As3LiSn2 (0001) surface in #182
functional: ML-r²SCAN+rVV10
surface energy σ: 0.41 J/m²

Bi4GeIr2Pb2S12 in #62
functional: ML-r²SCAN+rVV10
formation enthalpy: -0.49 eV atom⁻¹

Pt6SnBi in Amm2
functional: ML-DFT (r2SCAN)
shear modulus of elasticity: 32.3 GPa

Fe5Si (130) surface in #71
functional: ML-DFT (r2SCAN)
workfunction: 4.23 eV

Ce2CsO12P3 in #167
functional: ML-hybrid DFT (HSE06)
predicted band-gap energy: 3.37 eV

film of indium (101) on Ti-terminated orthorhombic perovskite-structured calcium titanate (010)
functional: ML-r²SCAN+rVV10
remark: this method failed a lab check
interfacial work of separation: 0.65 J/m²

S3SiSn in #162, temperature: 300 K
functional: ML-r²SCAN+rVV10
κL (isotopically pure): 2.16 W/(m·K)

Sc3Ni2Sn4 in C2/m, (001) surface
functional: ML-RPBE
H adsorption energy (RPBE): -0.19 eV

As4O13S2Sb2Y4 in #194
functional: ML-DFT (r2SCAN)
shear modulus of elasticity: 36.6 GPa

Rh2Si/AlGaN2 (000-1) stack
functional: ML-r²SCAN with HSE06 band edges
remark: this method failed a lab check
ΦBn: 2.04 eV

Cr2GaN2V in #63
functional: ML-DFT (r2SCAN)
compression modulus: 165 GPa

Zn(0001) on LiNbO3(11−20) (lithium niobate structure)
functional: ML-r²SCAN+rVV10 with HSE06 band edges
ΦBn: 0.55 eV